This document contains no calculations or measurements, only machine-learned estimates of what each named method would give. Some random noise has been added.

With exchange and correlation described by estimated HSE06, the binding energy (positive if they attract) (between neutral defects) for Se on O's site next to interstitial N in wurtzite ZnO (P63mc) is about -0.22 eV.
Next is a S–Li defect pair ($\mathrm{S_{O}}$–$\mathrm{Li_{i}}$) in alpha-alumina (R$\bar{3}$c), where estimated HSE06 puts the binding energy (positive if they attract) (between neutral defects) at about -0.4 eV.
Result for the complex formed by an interstitial zirconium atom and substitutional yttrium on the gallium site in zinc-blende GaSb (F-43m, no. 216), estimated HSE06 level, binding energy (positive if they attract) (between neutral defects): 0.6 eV.
Checked the estimated HSE06 binding energy E_b (neutral defects, > 0 is attractive) for the fluorine–fluorine complex (F_P–F_P) in GaP and got about 0.9 eV.
In estimated HSE06, the pair binding strength (energy by which the neutral pair lies below its separate neutral constituents) associated with Si at a site normally held by Se paired with the Sb-on-Se substitution at nearest-neighbour distance in 1L WSe2 is 0.8 eV.
The entry for an added S atom on top of the layer as a nearest neighbour of S at a site normally held by Mo in 1L MoTe2 records the estimated HSE06 binding energy (drop in energy from two distant neutral defects to one neutral pair) as 0.8 eV.
For a gold–tellurium defect pair (Au(La)–Te(O)) in hexagonal La2O3, we find the estimated HSE06 binding energy (positive if they attract) (between neutral defects) to be 1.5 eV.
Estimated HSE06 binding energy (positive if they attract) (between neutral defects) for Pd replacing Ga neighboring an Al interstitial in gallium nitride (GaN): 3.84 eV.
Note that the estimated HSE06 pair binding energy (neutral defects, energy released on pairing) for a pair made of a silicon dopant on an oxygen site and the silver interstitial (Si$_{\mathrm{O}}$–Ag$_{\mathrm{i}}$) in monoclinic indium gallium zinc oxide (P2/m, ordered arrangement of the alloy atoms) is 2.7 eV.
Within the estimated HSE06 approximation, the neutral complex binding energy for an added S atom on top of the layer with an adsorbed Ru atom as its nearest neighbour in 1L WSe2 takes the value 2.8 eV.
The predicted association energy (positive if bound) for neutral pair from neutral constituents for a defect pair of substitutional Sn on the In site and the Pt interstitial in zinc-blende indium phosphide, using estimated HSE06, is about 0.2 eV.
Within estimated HSE06, the pairing energy (energy cost of separating the pair) for neutral defects for a complex of a sulfur interstitial defect and a fluorine interstitial defect in zinc blende boron arsenide comes to 2.3 eV.
The complex binding energy for neutral defects (energy cost of separating the pair) for the complex formed by a vanadium interstitial and manganese incorporated on the aluminum sublattice in θ-Al2O3 (C2/m), according to estimated HSE06, is 3.81 eV.
Estimated HSE06 | a complex of a W atom occupying a Si lattice site and an As atom occupying a C lattice site in 3C-SiC | binding energy Eb (neutral defects, energy cost of separating the pair) | 1.30 eV
In the case of a F–Pd defect pair (F_Te–Pd_Cd) in cadmium telluride (CdTe), the E_b (neutral defects, energy released on pairing) from estimated HSE06 is 0.36 eV.
The estimated HSE06 result for the pair binding energy (energy cost of separating the pair) for neutral defects of N on O's site next to Te on O's site in HfSiO4 (I41/amd) is 0.67 eV.
The short answer is that the estimated HSE06 complex binding energy (positive if bound) for neutral pair from neutral constituents for a phosphorus substitutional on silicon next to a phosphorus substitutional on oxygen (PSi–PO) in quartz (O2Si) (P3221) is about 4.4 eV.
